Neural-network predictions.

[ML-r2SCAN with HSE06 band edges] tetragonal gadolinium oxyfluoride (space group P4/nmm, tetragonal), native F interstitial, in the growth regime where the defect forms most readily (remark: further charges may be stable): formation energy for E_F in the middle of the band gap = -0.1 eV
[ML-r2SCAN with HSE06 band edges] orthorhombic MgS2O5 (space group Pbcn, orthorhombic), Na interstitial, in the growth regime where the defect forms most readily (remark: further charges may be stable): formation energy for E_F in the middle of the band gap = 2.2 eV
[ML-r2SCAN with HSE06 band edges] monoclinic Cs2Cd2Te3 (space group C2/c, monoclinic), Te-site vacancy, in the growth regime where the defect forms most readily (remark: further charges may be stable): formation energy for E_F in the middle of the band gap = 1.1 eV
[ML-r2SCAN with HSE06 band edges] orthorhombic La2Pa4ZnS14 (space group Pnma, orthorhombic), native La interstitial, in the growth regime where the defect forms most readily (remark: further charges may be stable): formation energy for E_F in the middle of the band gap = 2.7 eV
[ML-r2SCAN+rVV10 with HSE06 band edges] stannite-type Cu2CdGeTe4, H interstitial, in the growth regime where the defect forms most readily (remark: further charges may be stable): formation energy for E_F in the middle of the band gap = 1.7 eV
[an ML model of the study of a defect (r2SCAN, against HSE06's band edges)] MgGa2GeN4 (space group I-42m), Nb on Ge's site (remark: further charges may be stable): E_form (mid-gap Fermi level, growth conditions favoring the defect) = 0.9 eV
[ML-r2SCAN with HSE06 band edges] cubic Ba2YSbO6 (space group Fm-3m, cubic), K on the Ba site, in the growth regime where the defect forms most readily (remark: further charges may be stable): formation energy for E_F in the middle of the band gap = -1.1 eV
[an ML model of the study of a defect (r2SCAN, against HSE06's band edges, with one trapped carrier's self-interaction removed)] Pu2(CN2)3 (space group C2/m), Ir on Pu's site (remark: further charges may be stable): E_form (mid-gap Fermi level, growth conditions favoring the defect) = 3.4 eV
[ML-r2SCAN with HSE06 band edges] hexagonal LiAlC (space group P6_3mc, hexagonal), P on the C site, in the growth regime where the defect forms most readily (remark: further charges may be stable): formation energy for E_F in the middle of the band gap = 1.8 eV
[ML-r2SCAN with HSE06 band edges] orthorhombic PtGeSe (space group Pca2_1, orthorhombic), Cl interstitial, in the growth regime where the defect forms most readily (remark: further charges may be stable): formation energy for E_F in the middle of the band gap = 3.3 eV
[ML-r2SCAN+rVV10 with HSE06 band edges] cubic calcium selenide (space group Fm-3m, cubic), Tb on the Ca site, in the growth regime where the defect forms most readily (remark: further charges may be stable): formation energy for E_F in the middle of the band gap = -0.9 eV
[an ML model of the study of a defect (r2SCAN, against HSE06's band edges, with one trapped carrier's self-interaction removed)] triclinic Sc11Nb3O24 (space group P1, triclinic), Zn on the Sc site (remark: further charges may be stable): E_form (mid-gap Fermi level, growth conditions favoring the defect) = 0.5 eV
[ML-r2SCAN with HSE06 band edges] NaAgAl2S4 (space group Pc), Eu on Ag's site, in the growth that favours it most (remark: further charges may be stable): formation energy for E_F in the middle of the band gap = 1.3 eV
[an ML model of the study of a defect (r2SCAN+rVV10, against HSE06's band edges)] PdSiSe3 (space group C2/m), interstitial O (remark: further charges may be stable): E_form (mid-gap Fermi level, growth conditions favoring the defect) = 2.6 eV
[ML-r2SCAN with HSE06 band edges] monoclinic Rb5Zr4F21 (space group P2_1, monoclinic), Dy on the F site, in the growth regime where the defect forms most readily (remark: further charges may be stable): formation energy for E_F in the middle of the band gap = -1.1 eV
[an ML model of the study of a defect (r2SCAN, against HSE06's band edges)] tetragonal AgBe2InSe4 (space group I-4, tetragonal), Li on the Be site (remark: further charges may be stable): E_form (mid-gap Fermi level, growth conditions favoring the defect) = 0.1 eV
[ML-r2SCAN with HSE06 band edges] tetragonal ordered CuGa0.5Al0.5Se2 (space group I-42m, tetragonal), Sb on the Se site, in the growth regime where the defect forms most readily (remark: further charges may be stable): formation energy for E_F in the middle of the band gap = 1.2 eV
[an ML model of the study of a defect (r2SCAN, against HSE06's band edges)] tetragonal ordered Mg0.5Cd0.5SiAs2 (space group I-4, tetragonal), N interstitial (remark: further charges may be stable): E_form (mid-gap Fermi level, growth conditions favoring the defect) = 3.3 eV
[ML-r2SCAN with HSE06 band edges] monoclinic Pr2SiO5 (space group C2/c, monoclinic), O-site vacancy, in the growth regime where the defect forms most readily (remark: further charges may be stable): formation energy for E_F in the middle of the band gap = -0.3 eV
[ML-r2SCAN with HSE06 band edges] rhombohedral Mg2Hf7O16 (space group R-3, rhombohedral), Hf-site vacancy, in the growth regime where the defect forms most readily (remark: further charges may be stable): formation energy for E_F in the middle of the band gap = 1.5 eV
[ML-r2SCAN+rVV10 with HSE06 band edges] orthorhombic magnesium silicon arsenide (space group C222, orthorhombic), As-site vacancy, in the growth regime where the defect forms most readily (remark: further charges may be stable): formation energy for E_F in the middle of the band gap = 2.7 eV
[ML-r2SCAN+rVV10 with HSE06 band edges] tetragonal MgIn2GeAs4 (space group I-42m, tetragonal), Ge-site vacancy, in the growth regime where the defect forms most readily (remark: further charges may be stable): formation energy for E_F in the middle of the band gap = 2.2 eV
[ML-r2SCAN with HSE06 band edges] trigonal Ca3Al3NbSi2O14 (space group P321, trigonal), H interstitial, in the growth regime where the defect forms most readily (remark: further charges may be stable): formation energy for E_F in the middle of the band gap = 0.4 eV
[ML-r2SCAN with HSE06 band edges] triclinic BaAl2(P2O7)2 (space group P-1, triclinic), Ca on the Al site, in the growth regime where the defect forms most readily (remark: further charges may be stable): formation energy for E_F in the middle of the band gap = 1.0 eV
[ML-r2SCAN+rVV10 with HSE06 band edges] trigonal LaCdAsTe (space group P-3m1, trigonal), native Cd interstitial, in the growth regime where the defect forms most readily (remark: further charges may be stable): formation energy for E_F in the middle of the band gap = 1.0 eV
[ML-r2SCAN+rVV10 with HSE06 band edges] tetragonal germanium diselenide (space group I-42d, tetragonal), Al on the Ge site, in the growth regime where the defect forms most readily (remark: further charges may be stable): formation energy for E_F in the middle of the band gap = 0.0 eV
[ML-r2SCAN+rVV10 with HSE06 band edges] orthorhombic Mn2Zn3Ag5Sb5S15 (space group Cmm2, orthorhombic), Zn-site vacancy, in the growth regime where the defect forms most readily (remark: further charges may be stable): formation energy for E_F in the middle of the band gap = 0.4 eV
[ML-r2SCAN with HSE06 band edges] orthorhombic Y4O3N2 (space group Cmcm, orthorhombic), O-site vacancy, in the growth regime where the defect forms most readily (remark: further charges may be stable): formation energy for E_F in the middle of the band gap = -0.1 eV
[an ML model of the study of a defect (r2SCAN, against HSE06's band edges)] hexagonal K3NpNiSb4S10 (space group P6_3/mmc, hexagonal), P interstitial (remark: further charges may be stable): E_form (mid-gap Fermi level, growth conditions favoring the defect) = 2.0 eV
[ML-r2SCAN+rVV10 with HSE06 band edges] In3GaAs4 (space group P-43m), Mg on In's site, in the growth that favours it most (remark: further charges may be stable): formation energy for E_F in the middle of the band gap = 0.5 eV
[ML-r2SCAN+rVV10 with HSE06 band edges] monoclinic Ca6As2Se3 (space group C2/m, monoclinic), Se-site vacancy, in the growth regime where the defect forms most readily (remark: further charges may be stable): formation energy for E_F in the middle of the band gap = 0.5 eV
[ML-r2SCAN with HSE06 band edges] Mg5(BO3)3F (space group Pnma), Te on F's site, in the growth that favours it most (remark: further charges may be stable): formation energy for E_F in the middle of the band gap = 4.9 eV